Estimates for ideal, clean interfaces

compound & method & work of separation (WoS) [J/m2] \\
\hline
Mo$_2$N(101) on Ru(0001) & ML-predicted r2SCAN+rVV10 & 5.1 \\